A: Li2MoCa3SeN3 has an ML-estimated mean atomic volume of 13.4 Å³ per atom. A: C2La2W has an ML-estimated mean atomic volume of 18.0 Å³ per atom. A: B6Ge16O51Zn10 has an ML-estimated mean atomic volume of 10.7 Å³ per atom. A: C3Cs2K2O10Sr2 has an ML-estimated mean atomic volume of 16.3 Å³ per atom. A: Ag2GdGe2 has an ML-estimated mean atomic volume of 20 Å³ per atom. A: H2C6Zr2BrCl has an ML-estimated mean atomic volume of 16.2 Å³ per atom. A: NdO6RuSr2 has an ML-estimated mean atomic volume of 13.9 Å³ per atom. A: Co2NaO10P3 has an ML-estimated mean atomic volume of 11.3 Å³ per atom.